These calculated values have been blurred a little, so none is exact.

[approximate r²SCAN+rVV10 with HSE06 band edges] The n-type Schottky barrier for P42/mnm MoO2(101) on Cmcm Ta3N5(110) (remark: this method failed a lab check: a barrier's change between two metals on one substrate) is about 0.14 eV.
The approximate r²SCAN+rVV10 with HSE06 band edges prediction for the conduction band discontinuity ΔEc (positive if higher in WS2) of monolayer WS2 stacked on monolayer MoxW1−xSe2 (x = 0.5) is 0.17 eV.
According to approximate PBE0, the ε(+1/0) − Ev for a vacancy–hydrogen defect pair (V_Sc–H_i) in cubic Sc2O3 (remark: the host may rearrange around v_Sc–H_i(+1)) equals 1.58 eV.
For Mg on Al's site next to Ti on Al's site in α-Al2O3 (R-3c), approximate hybrid DFT (HSE06) gives the E_bind for neutral pair from neutral constituents (energy cost of separating the pair) as about 4.33 eV.
Q: What is the approximate r²SCAN (VASP, relaxed, spin orbit: False) E_seg relative to the bulk for a-Ni0.50Si0.50/Si (contact sample 3, dopant: In_Si, plane 3, site 2, NN: 4 Si)? A: 0.1 eV.
The predicted conduction band discontinuity ΔEc (positive if higher in AlAs0.875P0.125) for InxGa1−xP (x = 0.375)/AlAs1−xPx (x = 0.125), coherently strained to (001)-oriented GaAs, using approximate HSE06 + spin-orbit coupling, is about -0.04 eV.
What does approximate DFT (r2SCAN) give for the ΔE_seg (Si0.75Ge0.25 bulk → interface) of Zn incorporated on Ge or Si sites at the boundary between the Si0.75Ge0.25 layer and the underlying Si(001) (1.69 × 10¹⁴ atoms per square centimeter) (remark: the alloy is an ordered stand-in)? about 0.0 eV.
The E_bind for neutral pair from neutral constituents (energy cost of separating the pair) obtained with approximate hybrid DFT (HSE06) for Sc on Mg's site next to a vacancy of O in MgO (Fm-3m) is 0.8 eV.
